* TiTe2 (0001) [P-3m1]/ScTaO4 (010) [P2/c] contact: ML-r2SCAN+rVV10 with HSE06 band edges (remark: this method failed a lab check) n-SBH 2.9 eV
* FePt (001) [P4/mmm]/BaAgP (10-10) [P6_3/mmc] contact: ML-r2SCAN+rVV10 with HSE06 band edges (remark: this method failed a lab check) n-SBH 0.7 eV